Bi (0001) bonded to VB (101) was studied in ML-r²SCAN+rVV10 (remark: this method failed a lab check), where its work of separation equals 1.39 J/m². Within ML-r²SCAN+rVV10, the yttrium gallium bismuth telluride Y₁₀GaBi₃Te₂₁ (space group R3̄m, no. 166) is found to have a mean linear thermal expansion at 300 K of 10.6 ppm/K. Within ML-DFT-r2SCAN, intermetallic Pd₃ZnAg₂ (space group P4/mmm, no. 123) is found to have a bulk modulus of 145 GPa. Within ML-DFT-HSE06, the (311̄) surface of potassium ruthenium bromide K₂RuBr₆ (space group C2/m, no. 12) (from the bulk band edges) is found to have an ionization energy of 6.77 eV. Si₀.₉₁Hf₀.₀₉O₁.₂₄N₀.₅₁ glass was studied in ML-r²SCAN+rVV10 (remark: a learned potential made the glass), where its density equals 3.11 g/cm³. Within ML-HSE06 + SOC, the ZnS₁₋ₓTeₓ (x = 0.125)/Zn₀.₅₆₂₅Mg₀.₄₃₇₅S₀.₆₂₅Se₀.₃₇₅ heterojunction, coherently strained to (110)-oriented Ge (remark: this method failed a lab check) is found to have a hole barrier from the first layer into the second of 0.65 eV. The (101̄7) surface of scandium nickel boride ScNiB₃ (space group R3̄m, no. 166) was studied in ML-DFT-r2SCAN, where its adsorption energy of OH by r2SCAN equals -1.68 eV. The (10-12) surface of KSc(WO4)2 (space group P-3m1) was studied in ML-r²SCAN+rVV10, where its surface energy equals 0.49 J/m². Within ML-r²SCAN+rVV10, the barium yttrium ruthenium oxide Ba₆Y₂RuO₁₂ (space group P3, no. 143) is found to have a shear modulus of 43.1 GPa. trigonal Mg₃Sb₂ (0001) on a tetragonal CdGeAs₂ (110) substrate was studied in ML-r²SCAN+rVV10 with HSE06 band edges, where its valence offset (film less substrate) equals 0.22 eV. The (100) surface of ZrGeO4 (space group I41/amd) (from the bulk band edges) was studied in ML-DFT-HSE06, where its ionization energy equals 9.03 eV. the protactinium tin germanide Pa₂Sn₅Ge (space group P4/mmm, no. 123) was studied in ML-DFT-r2SCAN, where its predicted band gap equals 0.00 eV. Within ML-DFT-r2SCAN, CaY2RuO6 (space group P21/c) is found to have a hole mass of 6.3 m_e. An O self-interstitial in B₂CaO₆Te (space group Cc, no. 9) was studied in ML-r²SCAN with HSE06 band edges (remark: further charges may be stable), where its transition level above valence band (+1/0) equals 0.94 eV. Within ML-DFT-r2SCAN, In₂K₂O₁₆Te₆ (space group P1̄, no. 2) is found to have a formation energy of -1.38 eV per atom. A S-on-Na antisite defect in CrNaSSe (space group R3m, no. 160) was studied in ML-r²SCAN with HSE06 band edges (remark: further charges may be stable), where its transition level above valence band (0/-1) equals 1.04 eV. the cesium silver ruthenium iodide CsAg₂RuI₆ (space group R3̄, no. 148) was studied in ML-r²SCAN+rVV10, where its electron effective mass equals 3.6 electron masses. C₉₅Ta₅ glass (2.375 g/cc) was studied in ML-r²SCAN+rVV10 (remark: a learned potential made the glass), where its Young's modulus equals 299 GPa. Within ML-DFT-r2SCAN, the (101) surface of Ti2Si2Ag5Au3 (space group C2/c) is found to have a surface energy of 1.10 J/m². the silver tin bismuth selenide AgSnBiSe₃ (space group P2₁/m, no. 11) was studied in ML-r²SCAN+rVV10, where its electron effective mass equals 0.29 electron masses. Within ML-r²SCAN+rVV10, orthorhombic BaB₂Se₆ (001)/cubic NaCl (100) (remark: this method failed a lab check) is found to have a work of separation of 0.19 J/m². Within ML-DFT-r2SCAN, Li dissolved in Al at 800 K is found to have a free energy of segregation to grain boundaries of -0.21 eV. Mg on Er's site in ErMoO4Cl (space group C2/m) was studied in ML-DFT-HSE06 (remark: further charges may be stable; 4f levels left out), where its transition level above valence band (+1/0) equals 0.44 eV. Within ML-DFT-r2SCAN, Ga₂Hf₄La₂MgSn₂ (space group Cmcm, no. 63) is found to have a plasma frequency of 2.12 eV.